Estimates from a network trained on simulations for real and hypothetical materials (not first-principles results)

We ran ML-r2SCAN on VB on SiGe(001) and found that its interface energy is 2.10 J m⁻². When BAs(110) contacted by Nb is calculated with ML-r2SCAN, the interface energy is 0.35 J m⁻². We ran ML-r2SCAN on AlAs(110) contacted by ScGa3 and found that its interface energy is 0.53 J m⁻². We ran ML-r2SCAN on AlGaSb2(001) contacted by Sc and found that its interface energy is -1.62 J m⁻². We ran ML-r2SCAN on H-terminated diamond(111) contacted by Ti3SiC2 and found that its interface energy is -0.32 J m⁻². We ran ML-r2SCAN on InAlP2(001) contacted by Er and found that its interface energy is -3.01 J m⁻². We ran ML-r2SCAN on 4H-SiC(0001) contacted by LaPb3 and found that its interface energy is 1.49 J m⁻². When Si(111) contacted by Mo3Ge is calculated with ML-r2SCAN, the interface energy is 0.93 J m⁻². When CdSe(0001) contacted by YPt2 is calculated with ML-r2SCAN, the interface energy is -0.14 J m⁻². We ran ML-r2SCAN on 3C-SiC(110) contacted by RhPb and found that its interface energy is 1.50 J m⁻². When AuAl2 on Ge(001) is calculated with ML-r2SCAN, the interface energy is 0.94 J m⁻². We ran ML-r2SCAN on BeTe(001) contacted by PtAl2 and found that its interface energy is 1.01 J m⁻². When TaB2 on Si(110) is calculated with ML-r2SCAN, the interface energy is 1.09 J m⁻². When InP(001) contacted by TaPt2 is calculated with ML-r2SCAN, the interface energy is 0.88 J m⁻². We ran ML-r2SCAN on InAlP2(001) contacted by Pt2Ga3 and found that its interface energy is 0.78 J m⁻². When 6H-SiC(0001) contacted by YAu is calculated with ML-r2SCAN, the interface energy is 1.49 J m⁻². We ran ML-r2SCAN on O-terminated diamond(001) contacted by HfB2 and found that its interface energy is -3.61 J m⁻². We ran ML-r2SCAN on VP4 on ZnSe(110) and found that its interface energy is 1.23 J m⁻². We ran ML-r2SCAN on Ge(001) contacted by PtSn4 and found that its interface energy is 0.64 J m⁻². We ran ML-r2SCAN on H-terminated diamond(110) contacted by IrSi and found that its interface energy is 1.01 J m⁻². When RhAs on CdZnTe2(001) is calculated with ML-r2SCAN, the interface energy is 0.81 J m⁻². When c-BN(001) contacted by Ni3Sb is calculated with ML-r2SCAN, the interface energy is 4.40 J m⁻². We ran ML-r2SCAN on β-Ga2O3(010) contacted by NbPtSi and found that its interface energy is 1.46 J m⁻². We ran ML-r2SCAN on Ge(001) contacted by Y5Sn3 and found that its interface energy is -0.48 J m⁻².